In addition, the ML-estimated c-axis lattice constant of K2SnC (#194) is 1.06 nm.
In addition, the ML-estimated c-axis lattice constant of AlV2Co (#194) is 0.61 nm.
In addition, the ML-estimated c-axis lattice constant of Nd3W(BrO2)3 (#176) is 0.57 nm.
In addition, the ML-estimated c-axis lattice constant of Sr3ZnRu2O9 (#194) is 1.35 nm.